Estimates from a network trained on simulations for known or invented materials (not first-principles results):

Within ML-r2SCAN+rVV10 shifted to the HSE06 gap, In2SrCa2As4 in C2/m is found to have a Δn (long-wavelength limit) of 0.242. Pd2Cu2Hf2YSr in C2 was studied in ML-r²SCAN, where its unscreened intraband plasma energy equals 3.15 eV. Lu3LaCo in Cmcm was studied in ML-r2SCAN+rVV10, where its maximum magnetic moment on an individual atom equals 0.63 Bohr magnetons. Y3BiSe6 in P2_1/m was studied in ML-r²SCAN, where its band center of the strongest IR absorption equals 133 cm⁻¹. Ni2Ra2CsF9 in R3m was studied in ML-r2SCAN+U shifted to the HSE06 gap, where its threshold energy for direct absorption of 1 per micrometer equals 6.48 eV. PtMnCo4 in Cmmm was studied in ML-r²SCAN, where its cohesive energy with SOC equals 4.61 eV atom⁻¹. Within ML-r2SCAN+rVV10 and r2SCAN, ordered Mg0.2Cd0.8S in R3m is found to have a maximum longitudinal piezoelectric stress coefficient of 0.38 C m⁻². Within ML-r2SCAN+U+rVV10 shifted to the HSE06 gap, AlMnRbCl6 in P312 is found to have a long-wavelength limit of the optical refractive index n_∞ of 1.65. YCaGe2 in Amm2 was studied in ML-r²SCAN, where its single-crystal elastic constant C11 equals 127 GPa. La2Co2Sn2C in C2/m was studied in ML-r²SCAN, where its single-crystal elastic constant C33 equals 116 GPa. Within ML-r²SCAN, Sr3Ga2N4 in Pnna is found to have a zone-center wavenumber ν_LO of the highest longitudinal mode of 650 cm⁻¹. Yb2Pd12P7 in P-6 was studied in ML-r²SCAN, where its modulus of elasticity equals 105 GPa. Within ML-r2SCAN+rVV10, the (010) surface of Ba3La3Si8Ni3Te9Se18 in P-1 is found to have a predicted surface electronic gap of 0.34 eV. ordered Hf0.5Zr2.5Mg6N8 in R-3m was studied in ML-r²SCAN, where its predicted E_g^dir equals 1.98 eV. Ni3Mg9Ca in C2/m was studied in ML-r²SCAN, where its λ_dip (reflectance) equals 640 nm. Within ML-r²SCAN, Rh4MgY2As3 in P-4m2 is found to have an avg. Im ε_inter for λ from 800 to 2500 nm of 29.6. Ni3Co4EuKP7 in P1 was studied in ML-HSE06, where its predicted band gap in the presence of spin-orbit coupling equals 0.05 eV. Within ML-r2SCAN with HSE06 band edges, Rh3Te2 on diamond(111) (remark: this method failed a lab check) is found to have a p-type Schottky barrier of 1.26 eV. Within ML-r2SCAN+rVV10, a NbRh3 (100) (Pm-3m)/PdHg (101) (P4/mmm) stack is found to have a ΔΦ (film relative to the substrate) of 0.08 eV. Y11Pt5CSe4S3 in C2/m was studied in ML-r²SCAN, where its phonon free energy at 600 K equals -176 meV/atom. Within ML-r2SCAN with spin–orbit coupling, PtNa2S2 in Cmc2_1 is found to have a spin splitting Δ_CB of 16.6 meV. Within ML-r2SCAN+rVV10, a-B0.42Ge0.42La0.16O0.62N0.73 (remark: a learned potential made the glass) is found to have an average cation coordination number of 4.19. LiKSi2O5 in P2_1 was studied in ML-r²SCAN, where its max. longitudinal piezo coefficient d equals 3.4 pC/N. ZnNi3Zr2 in Pmc2_1 was studied in ML-r²SCAN, where its ferromagnetic stabilization energy relative to the lowest competing magnetic order equals 0 meV per magnetic atom.